Machine-learning estimates for materials that may not exist (not calculations):

Calculations on the (001) surface of LaBi3O6 (space group P1) with ML-r2SCAN+rVV10 yield an ionization potential of 4.93 eV.

Calculations on a (10$\bar{1}$) slab of monoclinic Au1 S3 Sr1 Y1 (space group No. 11) with ML-r2SCAN yield an ionization potential of 3.86 eV.

Calculations on a (001) slab of tetragonal In1 Rb1 S4 Zn2 (space group No. 121) with ML-r2SCAN yield an ionization potential of 3.29 eV.

With ML-r2SCAN, we obtain for a (100) slab of orthorhombic Br4 Rb1 Y1 (space group No. 65) an ionization potential of 7.17 eV.

With ML-r2SCAN, we obtain for a (10$\bar{1}$1) slab of rhombohedral Hf3 O7 Sr1 (space group No. 166) an ionization potential of 6.30 eV.

Calculations on a (110) slab of tetragonal Ag1 Al1 Fe2 Te4 (space group No. 121) with ML-r2SCAN+rVV10 yield an ionization potential of 5.21 eV.

Calculations on the (11-20) surface of Ba3LaYS6 (space group R-3c) with ML-r2SCAN+rVV10 yield an ionization potential of 4.30 eV.

With ML-r2SCAN, we obtain for a (010) slab of monoclinic O8 Sn1 W2 (space group No. 13) an ionization potential of 8.91 eV.

Calculations on a (10$\bar{1}$4) slab of rhombohedral Ca3 Ni4 O8 Sr1 (space group No. 166) with ML-r2SCAN+U yield an ionization potential of 3.89 eV.

Calculations on a (103) slab of tetragonal Be4 P2 S1 (space group No. 137) with ML-r2SCAN+rVV10 yield an ionization potential of 5.08 eV.

With ML-r2SCAN+rVV10, we obtain for a (110) slab of monoclinic Cs2 S4 Se1 (space group No. 12) an ionization potential of 3.87 eV.

With ML-r2SCAN, we obtain for a (130) slab of orthorhombic Hf3 O8 Sn1 (space group No. 47) an ionization potential of 7.21 eV.